monoclinic CsRbZnAgP3 [P2_1/m, No. 11]
functional: ML-r2SCAN
low-frequency dielectric constant: 11.0

orthorhombic NbIn3Ga2Ag2O11 [Pmmn, No. 59]
functional: ML-r2SCAN
low-frequency dielectric constant: 15.8

cubic aluminum antimonide
functional: ML-HSE06+D3
low-frequency dielectric constant: 11.1

monoclinic Na2Sc2HfSe6 [C2/m, No. 12]
functional: ML-r2SCAN
low-frequency dielectric constant: 17.7

Pt2HfO6 [Pmn21]
functional: ML-r2SCAN and HSE06
low-frequency dielectric constant: 13.9

triclinic Cs4MnAs2S8 [P-1, No. 2]
functional: ML-r2SCAN+rVV10
low-frequency dielectric constant: 7.5

Tb2Si2O7 [Fd-3m]
functional: ML-r2SCAN
low-frequency dielectric constant: 17.8

Ba(ClO3)2 [Fdd2]
functional: ML-r2SCAN
low-frequency dielectric constant: 6.49

trigonal CaMgUSn4TeO12 [P3, No. 143]
functional: ML-r2SCAN+U and HSE06
low-frequency dielectric constant: 16.6

orthorhombic Ra2MgAs2 [Ibam, No. 72]
functional: ML-r2SCAN and r2SCAN+rVV10
low-frequency dielectric constant: 19.0

hexagonal NaDy2InMo2O11 [P6_3/mcm, No. 193]
functional: ML-r2SCAN
low-frequency dielectric constant: 15.4

rhombohedral KInSnP2 [R3m, No. 160]
functional: ML-r2SCAN and HSE06
low-frequency dielectric constant: 12.1